Properties predicted by machine learning for possibly hypothetical materials (not simulated directly):

## Ga2S4Sn (space group No. 62)
ML-r2SCAN results
me*: 0.7 m_e